{"formula": "(101) anti-Ruddlesden-Popper Ba4Bi2O surface", "case": "from the bulk band edges", "xc": "ML-HSE06", "E_vac − E_VBM [eV]": 2.37}
{"formula": "Mo3SiC", "sg": "Cmcm", "xc": "ML-r2SCAN", "room-temperature resistivity [micro-ohm cm]": 59}
{"formula": "Au(001)/Ti-terminated Ti2AlC(0001) (211 MAX structure)", "xc": "ML-r²SCAN+rVV10", "remark": "this method failed a lab check", "interface separation energy [J m-2]": 4.57}
{"formula": "As3 Co2 Sb1 V1", "sg": "Pmc21", "xc": "ML-r2SCAN", "plasma frequency ωp [eV]": 1.82}
{"formula": "(100) Ni3 S1 surface", "sg": "I-4", "xc": "ML-r2SCAN", "surface formation energy [J m-2]": 1.06}
{"formula": "(001) Al1 Cu1 Te2 surface", "sg": "P4/nmm", "xc": "ML-PBEsol", "surface formation energy [J m-2]": 0.10}
{"formula": "crystalline Zr3MoC4/SiO2 interface", "xc": "ML-r2SCAN", "remark": "a learned potential made the glass; this method failed a lab check", "effective work function [eV]": 3.86}
{"formula": "Ag(111)/La2SiO5(−101) (X1 oxyorthosilicate structure)", "xc": "ML-r²SCAN+rVV10", "remark": "this method failed a lab check", "interface separation energy [J m-2]": 0.70}
{"formula": "As2 Bi1 K3", "sg": "C2/c", "xc": "ML-r²SCAN+rVV10", "modulus of rigidity (G) [GPa]": 8.5}
{"formula": "As2 Cs1 O7 Y1", "sg": "P21/c", "xc": "ML-r2SCAN", "CBM effective mass [m_0]": 0.54}
{"formula": "amorphous Ga89Sr11 oxide", "xc": "ML-r2SCAN", "remark": "a learned potential made the glass", "formation energy per atom [eV per atom]": -2.33}
{"formula": "Mg1 S1", "sg": "R3m", "case": "Mg self-interstitial", "xc": "ML-HSE06", "remark": "further charges may be stable", "donor level (0/+) above Ev [eV]": 4.04}
{"formula": "a-SiTiYOx (Si:Ti:Y = 90:7:3)", "xc": "ML-r2SCAN", "remark": "a learned potential made the glass", "predicted Eg (with band tails) [eV]": 3.99}
{"formula": "β-(InxGa1−x)2O3 (x = 0.25)/β-Al0.25In0.25Ga1.5O3 heterostructure on β-Ga2O3(010)", "xc": "an ML model of a dielectric-dependent hybrid+SOC", "remark": "this method failed a lab check", "conduction-band offset (β-Al0.25In0.25Ga1.5O3 minus β-In0.5Ga1.5O3) [eV]": 0.49}
{"formula": "P63mc CdS(10-10) on P-4m2 InGaP2(001) [zincblende (100)]", "xc": "ML-r²SCAN+rVV10 with HSE06 band edges", "valence-band offset (CdS minus InGaP2) [eV]": -0.97}
{"formula": "(110) Pd2 Si1 Y2 surface", "sg": "C2/c", "xc": "ML-r2SCAN", "electron work function [eV]": 2.82}